Estimated by a model fitted to DFT

crystal & symmetry & case & functional & remark & result \\
\hline
o-HfO2 & Pca21 & C_i-K_i pair & ML-predicted HSE06 & shallow levels aren't counted & transition level below conduction band (+1/-1) 2.56 eV \\
3C-SiC & - & complex of substitutional lutetium on the carbon sublattice and an extra, interstitial chromium atom & ML-predicted HSE06 & - & complex binding energy for total charge +2 1.37 eV \\
monoclinic ZrO2 & - & Y on Zr's site next to interstitial Cl & ML-predicted HSE06 & - & pair binding energy (Y_Zr(0) + Cl_i(+2) → Y_Zr–Cl_i(+2)) 0.89 eV \\
silicon & - & Ag on Si's site next to C on Si's site & estimated HSE06 & - & neutral binding energy 0.77 eV \\
β-Si3N4 & P63/m & substitutional Sc on the Si site and one Ti atom in place of a host Si atom on neighbouring sites & ML-HSE06 & - & binding energy with the Fermi level at the valence band's top 0.33 eV \\
ZnTe & F-43m & Nb_int with charge +2, zinc-blende & ML-estimated r2SCAN & - & kinetic barrier to long-range diffusion 1.52 eV \\
hafnon (HfSiO4) & - & first-neighbour pair formed by a single La atom replacing Hf and a vacant Si site & estimated HSE06 & shallow levels aren't counted & position of the 0/-1 level above the VBM 1.2 eV \\
wurtzite GaN & - & P_N substitution beside a Ni_Ga substitution & ML-estimated HSE06 & - & association energy for Ni_Ga(-1) + P_N(0) → Ni_Ga–P_N(-1) 0.33 eV \\
SiO2 & - & vacancy-mediated Se_O (V_O partner) with charge 0, α-quartz & ML-r2SCAN & - & energy barrier for diffusion (excluding formation) 4.95 eV \\
germanium & - & S_Ge-Mn_i pair & ML-estimated HSE06 & - & binding energy when E_F lies at the valence band's top 0.43 eV \\
corundum (Al2O3) & - & complex of a Ca atom occupying an Al site and interstitial Li & estimated HSE06 & - & fixed-charge binding energy (q = +1) 0.34 eV \\
SiGe, ordered as zinc blende (the real alloy is random) & - & interstitial Cu atom immediately neighbouring P on the Si sublattice & ML-predicted HSE06 & - & reaction energy gain for P_Si(+1) + Cu_i(-1) → P_Si–Cu_i(0) 0.61 eV \\
In2O3 & Ia-3 & Cr migration by the interstitial mechanism, bixbyite, charge +1 & ML-HSE06 & - & long-range migration barrier 0.85 eV \\
zinc-blende InP & - & first-neighbour pair formed by F occupying one P site and one Sn atom in place of a host In atom & estimated HSE06 & shallow levels aren't counted & E(0/-1) − E_VBM 1.32 eV \\
hexagonal La2O3 & P-3m1 & substitutional N on the O site paired with the C_i defect at nearest-neighbour distance & estimated HSE06 & - & energy lowering upon pairing, N_O(-1) + C_i(-2) → N_O–C_i(-3) 0.01 eV \\
HfZrO4 & Pc & La replacing a Zr atom next to a Hf vacancy, an ordered alloy & ML-estimated HSE06 & shallow levels aren't counted & position of the -1/-2 level above the VBM 1.89 eV \\
rutile TiO2 & - & Sb on the Ti sublattice immediately neighbouring a single Mn interstitial & surrogate HSE06 & - & charge-conserving binding energy for Sb_Ti(+1) + Mn_i(+3) → Sb_Ti–Mn_i(+4) -0.07 eV \\
wurtzite AlN & - & Ta on the Al site beside a Ga atom occupying an Al site & ML-predicted HSE06 & shallow levels aren't counted & +2/+1 charge-state transition energy above the VBM 3.56 eV \\
ZB GaAs & - & Li on Ga's site next to interstitial H & estimated HSE06 & - & binding energy for E_F pinned at the conduction band's bottom 0.47 eV \\
zinc-blende CdTe & F-43m & nearest-neighbor pair of yttrium at a cadmium site and sulfur replacing a tellurium atom & ML-predicted HSE06 & - & fixed-charge binding energy (q = +1) 0.18 eV \\